Estimated by a model fitted to DFT

| Formula | Theory | Remark | Work of separation [J/m²] |
|---|---|---|---|
| Fm-3m Cu(100) on P4/nmm PbClF(001) | ML-r²SCAN+rVV10 | this method failed a lab check: work of separation | 0.57 |